crystal  functional  remark  Schottky barrier to the conduction band [eV]
ML SnS2 in contact with Co(10-10)  ML-r²SCAN+rVV10 with HSE06 band edges  this method failed a lab check  0.72